A fitted model's guesses for possibly hypothetical materials (not calculations).

When an orthorhombic WB5(131) slab [Cmmm] is calculated with ML-r2SCAN, the DFT-r2SCAN NH3 adsorption energy is -1.52 eV.
When the (0001) surface of La2V4O9 [P-3c1] is calculated with ML-RPBE, the E_ads(H) from RPBE is -0.20 eV.
We ran an ML model of the study of adsorption in HSE06 (starting from r²SCAN's structures) on the (311) surface of Mg2PtGa [Fm-3m] and found that its HSE06-calculated hydrogen adsorption energy ΔE_H is -0.29 eV.
When a tetragonal Cu3Be2(001) slab [P4/mmm] is calculated with an ML model of the study of adsorption in HSE06+D4 (starting from r²SCAN's structures), the H adsorption energy (HSE06+D4) is -0.38 eV.
We ran ML-RPBE on a rhombohedral TiRh3B2(01-12) slab [R3m] and found that its energy of adsorption of CO (GGA-RPBE) is -1.60 eV.
When a monoclinic LaPd6ThTe4S4(011) slab [P2/m] is calculated with an ML model of the study of adsorption in HSE06 (starting from r²SCAN's structures), the HSE06-calculated sulfur adsorption energy ΔE_S is -0.47 eV.
When a rhombohedral Ti10MoC2N8(11-23) slab [R-3c] is calculated with ML-RPBE, the E_ads(H) from RPBE is -0.46 eV.
When an orthorhombic Fe2Cu3Ge4P4Au3(001) slab [Imma] is calculated with ML-RPBE, the energy of adsorption of CH3 (GGA-RPBE) is 0.75 eV.
When a rhombohedral LaCoSi2(0001) slab [R-3m] is calculated with ML-RPBE, the energy of adsorption of CH3 (GGA-RPBE) is 0.29 eV.
When a cubic PdPtCuAl(111) slab [F-43m] is calculated with ML-r2SCAN, the DFT-r2SCAN OOH adsorption energy is 2.95 eV.
We ran ML-RPBE on a hexagonal Mg2HfB6(10-12) slab [P6/mmm] and found that its E_ads(N) from RPBE is -1.18 eV.
When a cubic MoReBe4(111) slab [F-43m] is calculated with ML-RPBE, the energy of adsorption of OH (GGA-RPBE) is -1.19 eV.